Learned estimates of DFT results

ErFeCo2 [R-3m] by ML-r2SCAN (remark: 4f levels left out) -> predicted band gap E_g 0.00 eV
Sr2GaSbO6 [I4/m], interstitial H, in the growth that favours it most by ML-r2SCAN with HSE06 band edges (remark: further charges may be stable) -> formation energy (E_F = E_g/2) 0.36 eV